Estimated by a model fitted to DFT

Crystal	Functional	Work of separation W_sep [J/m2]
Ta3Al2C(110)/1T'-MoTe2(001) stack	ML-estimated r2SCAN+rVV10	1.22
LaGa2(0001)/δ-NbN(100) stack	ML-estimated r2SCAN+rVV10	1.83